Surrogate-model predictions

formula & symmetry & system & method & remark & result \\
\hline
wurtzite AlN & P63mc & Y_Al–Zn_Al complex & ML-estimated DFT-HSE06 & shallow levels aren't counted & transition level above valence band (+1/0) 0.19 eV \\
diamond cubic Si & - & Ag_Si–In_Si complex & estimated DFT-HSE06 & shallow levels aren't counted & transition level above valence band (+1/0) 0.17 eV \\
alpha-quartz SiO2 & P3221 & Zn on Si's site next to interstitial O & ML-DFT-HSE06 & shallow levels aren't counted & transition level above valence band (-2/-4) 5.66 eV \\
monoclinic ZrO2 & P21/c & C_Zr–F_O complex & surrogate DFT-HSE06 & shallow levels aren't counted & transition level above valence band (-1/-3) 4.54 eV \\
molybdenite (MoS2) & P63/mmc & Si_Mo–V_Mo complex & ML-DFT-HSE06 & shallow levels aren't counted & transition level above valence band (0/-1) 0.21 eV \\
h-BN & P63/mmc & K_B–N_B complex & surrogate DFT-HSE06 & shallow levels aren't counted & transition level above valence band (-1/-2) 4.04 eV \\
monoclinic HfO2 & - & S_O–Y_Hf complex & surrogate DFT-HSE06 & shallow levels aren't counted & transition level above valence band (-1/-2) 5.67 eV \\
A-type La2O3 & - & As_La–V_O complex & ML-predicted DFT-HSE06 & shallow levels aren't counted & transition level above valence band (0/-2) 3.9 eV \\
HfZrO4 & Pc & Fe_Zr–Si_Hf complex, long-range-ordered alloy & ML-DFT-HSE06 & shallow levels aren't counted & transition level above valence band (+1/0) 0.99 eV \\
rutile GeO2 & P42/mnm & Ag on Ge's site next to Sb on Ge's site & ML-DFT-HSE06 & shallow levels aren't counted & transition level above valence band (0/-1) 1.2 eV \\
hexagonal GaN & - & Be_Ga–Si_N complex & ML-DFT-HSE06 & shallow levels aren't counted & transition level above valence band (+2/0) 1.09 eV \\
HfSiO4 & I41/amd & Fe_Si–Si_Hf complex & estimated DFT-HSE06 & shallow levels aren't counted & transition level above valence band (+2/+1) 0.54 eV \\
α-Al2O3 & - & Al_O–V_O complex & estimated DFT-HSE06 & shallow levels aren't counted & transition level above valence band (0/-1) 5.06 eV \\
3C-SiC & F-43m & B on C's site next to Pt on C's site & ML-predicted DFT-HSE06 & shallow levels aren't counted & transition level above valence band (+3/+2) 0.39 eV \\
β-Si3N4 & - & Ti_Si–Zn_Si complex & ML-predicted DFT-HSE06 & shallow levels aren't counted & transition level above valence band (0/-1) 0.8 eV \\
monoclinic Ga2O3 & - & C_O–Se_O complex & ML-estimated DFT-HSE06 & shallow levels aren't counted & transition level above valence band (+6/+4) 0.94 eV \\
zinc-blende GaAs & F-43m & As on Ga's site next to Nb on Ga's site & surrogate DFT-HSE06 & shallow levels aren't counted & transition level above valence band (+1/0) 0.79 eV \\
CuAu-I ordered InGaAs2 & - & Zr_In–V_Ga complex, long-range-ordered alloy & ML-estimated DFT-HSE06 & shallow levels aren't counted & transition level above valence band (0/-1) 0.07 eV \\
Si2N2O & Cmc21 & N_O–Zn_Si complex & ML-DFT-HSE06 & shallow levels aren't counted & transition level above valence band (+1/0) 1.17 eV \\
C & Fd-3m & K on C's site next to interstitial C & ML-DFT-HSE06 & shallow levels aren't counted & transition level above valence band (+1/0) 1.91 eV \\